{"compound": "ordered In0.2Al0.8Sb", "space_group": "Imm2", "method": "ML-r2SCAN and r2SCAN+rVV10", "εs": 12.2}
{"compound": "LaAsO4", "space_group": "I41/amd", "method": "ML-DFT-HSE06", "εs": 10.3}
{"compound": "C14H14ClNO4", "space_group": "P-1", "method": "ML-DFT-HSE06", "εs": 4.03}
{"compound": "Ga2CaAs2O7", "space_group": "Pm", "method": "ML-r2SCAN and HSE06", "εs": 7.7}
{"compound": "W4SnK2O12", "space_group": "P21", "method": "ML-r2SCAN+U, with HSE06's ε∞", "εs": 23.3}
{"compound": "V2ThCdO8", "space_group": "I-4m2", "method": "ML-PBEsol+U", "εs": 15.5}
{"compound": "potassium tetraoxotechnetate(VII)", "space_group": "I41/a", "method": "ML-DFT-HSE06", "εs": 5.54}
{"compound": "MnPbSi3O8", "space_group": "P-1", "method": "ML-DFT-r2SCAN", "εs": 10.0}